Ca2Sn [Pnma] / ML-r²SCAN / h⁺ polaron eff. mass: 0.307 m0
MgSi2Sn2Ge2Se13 [P-1] / ML-r²SCAN+rVV10 and r²SCAN / h⁺ polaron eff. mass: 1.79 m0
MgGeN2 [I-42d] / ML-r²SCAN / h⁺ polaron eff. mass: 1.44 m0
SrTiLa2O6 [C2/m] / ML-r²SCAN / h⁺ polaron eff. mass: 6.3 m0
LaTeCl [P4/nmm] / ML-r²SCAN+rVV10 and r²SCAN / h⁺ polaron eff. mass: 0.80 m0
Cs3Ba2AgC2Se2S6 [P-1] / ML-r²SCAN+rVV10 and r²SCAN / h⁺ polaron eff. mass: 6.0 m0
Sr5La3Ag5B2Te10S5 [C2/m] / ML-r²SCAN+rVV10 and r²SCAN / h⁺ polaron eff. mass: 0.71 m0
LiLaSrSe2S [Cmcm] / ML-r²SCAN+rVV10 and r²SCAN / h⁺ polaron eff. mass: 1.94 m0
ordered In0.25Sc0.75N [P-421m] / ML-r²SCAN / h⁺ polaron eff. mass: 0.84 m0
Bi3LaS6 [P21/m] / ML-r²SCAN / h⁺ polaron eff. mass: 1.56 m0
InAgSrSe3 [P21/m] / ML-r²SCAN / h⁺ polaron eff. mass: 1.56 m0
Zn2SiO4 [I-42m] / ML-r²SCAN / h⁺ polaron eff. mass: 5.1 m0
BaGeN2 [Cmce] / ML-r²SCAN / h⁺ polaron eff. mass: 2.61 m0
InB3N4 [Cm] / ML-r²SCAN / h⁺ polaron eff. mass: 1.78 m0
Y2Te3 [R-3c] / ML-r²SCAN / h⁺ polaron eff. mass: 0.48 m0
NdY3Se6 [P21/m] / ML-r²SCAN / h⁺ polaron eff. mass: 0.80 m0
GdZn2YO4 [P-3m1] / ML-r²SCAN / h⁺ polaron eff. mass: 2.08 m0
In2Sc4Te2S5 [R3c] / ML-r²SCAN+rVV10 and r²SCAN / h⁺ polaron eff. mass: 0.59 m0
ScNbO4 [P2/c] / ML-r²SCAN / h⁺ polaron eff. mass: 6.4 m0
Ba6SeS5 [C2/m] / ML-r²SCAN+rVV10 and r²SCAN / h⁺ polaron eff. mass: 1.74 m0
MgCN2 [R-3m] / ML-r²SCAN / h⁺ polaron eff. mass: 3.36 m0
BiAsS3 [P-31m] / ML-r²SCAN+rVV10 and r²SCAN / h⁺ polaron eff. mass: 1.17 m0
CdY2SiS4 [Pmn21] / ML-r²SCAN / h⁺ polaron eff. mass: 0.89 m0
HfSiN2 [I-42d] / ML-r²SCAN / h⁺ polaron eff. mass: 0.73 m0